Surrogate-model predictions for known or invented materials (not simulated directly):

Within ML-r²SCAN+rVV10, Pb(111) on MoSi2(110) (molybdenum disilicide structure) is found to have a spacing of 2.59 Å.